{"compound": "ZrBiNO6", "space_group": "C2/m", "method": "ML-r²SCAN", "static εr": 27.0}
{"compound": "barium iron oxide BaFe2O2", "space_group": "I4_1/amd", "system": "300 K", "method": "ML-r²SCAN", "κ_lat without phonon-isotope scattering [W/(m K)]": 3.19}
{"compound": "Mo(110)/MoO3(100) (molybdite structure) interface", "method": "ML-r2SCAN+rVV10 with HSE06 band edges", "electron Schottky barrier [eV]": 0.34}
{"compound": "Th2TiIr intermetallic", "space_group": "Immm", "system": "(0 0 1) surface plane", "method": "an ML model of the study of adsorption in HSE06 (starting from r2SCAN's structures)", "HSE06 adsorption energy of NH3 [eV]": -0.78}
{"compound": "VPt2 on ZnS(110)", "method": "ML-r2SCAN with HSE06 band edges", "remark": "this method failed a lab check", "electron Schottky barrier [eV]": 1.44}
{"compound": "amorphous As-Se-Bi-Sb (28 at.% Se, 27 at.% Bi and 8 at.% Sb, balance As)", "method": "ML-r2SCAN+rVV10", "remark": "a learned potential made the glass", "Young's modulus (Y) [GPa]": 26.4}
{"compound": "Ta9Ru intermetallic", "space_group": "P2_1/m", "method": "ML-r²SCAN", "enthalpy of formation [eV per atom]": -0.12}
{"compound": "film of Fm-3m ThGe(100) on P4_2/mnm TiO2(101)", "method": "ML-r2SCAN+rVV10", "remark": "this method failed a lab check", "work of interfacial separation [J/m²]": 1.49}
{"compound": "strontium bismuth bromide Sr4Bi3Br", "space_group": "Pm-3m", "method": "ML-r2SCAN+rVV10", "enthalpy of formation [eV per atom]": -1.21}
{"compound": "Ti(0001)/BaO-terminated BaTiO3(001) (cubic perovskite structure) interface", "method": "ML-r2SCAN+rVV10 with HSE06 band edges", "electron Schottky barrier [eV]": 0.01}
{"compound": "C5H13N3Se4V", "space_group": "P-1", "method": "ML-r2SCAN+rVV10", "enthalpy of formation [eV per atom]": -0.24}
{"compound": "cesium silver bromide Cs2Ag3Br5", "space_group": "C2/m", "method": "ML-r2SCAN+rVV10", "effective mass of holes [m_e]": 1.65}
{"compound": "K(110)/HfO2(101) (tetragonal zirconia structure) interface", "method": "ML-r2SCAN+rVV10 with HSE06 band edges", "electron Schottky barrier [eV]": 0.82}
{"compound": "amorphous SiO1.71N0.19/InGaAs2", "method": "ML-r2SCAN with hybrid band edges", "remark": "a learned potential made the glass; this method failed a lab check", "electron tunneling barrier [eV]": 4.50}
{"compound": "AuIn2 on a GaSb(110) substrate", "method": "ML-r²SCAN", "interface energy E_int [J/m²]": 0.58}
{"compound": "Co alloyed with As (T = 700 K)", "method": "ML-r²SCAN", "ΔG_seg (bulk → GB) [eV]": -0.57}
{"compound": "BaRh4Bi12", "space_group": "Im-3", "method": "ML-r²SCAN", "remark": "without LO-TO splitting", "highest optical phonon frequency at Γ [cm-1]": 170}
{"compound": "Na0.5Ag0.5NbO3/NaTaO3 interface grown on La0.5Bi0.5ScO3(001)", "method": "an ML model of a dielectric-dependent hybrid+SOC", "remark": "this method failed a lab check", "conduction band offset (NaTaO3 relative to Na0.5Ag0.5NbO3) [eV]": 0.76}
{"compound": "amorphous Si59Ge41 oxide", "method": "ML-r2SCAN+rVV10", "remark": "a learned potential made the glass", "Young's modulus (Y) [GPa]": 57}
{"compound": "rubidium chromium selenide Rb2CrSe2", "space_group": "Ibam", "method": "ML-DD-r2SCANH with spin-orbit coupling", "estimated band gap Eg [eV]": 2.97}
{"compound": "La6ZnBi2 intermetallic", "space_group": "P-62m", "method": "ML-r2SCAN+rVV10", "estimated band gap Eg [eV]": 0.00}
{"compound": "Mg gate on amorphous SiO2", "method": "ML-r²SCAN", "remark": "a learned potential made the glass; this method failed a lab check", "eWF [eV]": 3.37}
{"compound": "scandium aluminum cadmium iodide ScAl2CdI11", "space_group": "I-42m", "method": "ML-r2SCAN+rVV10", "shear modulus G [GPa]": 5.2}
{"compound": "P4/mmm FeNi(001) on P-4m2 Si3Ge(110) [diamond structure (100)]", "method": "ML-r2SCAN+rVV10 with HSE06 band edges", "remark": "this method failed a lab check", "electron Schottky barrier [eV]": 0.42}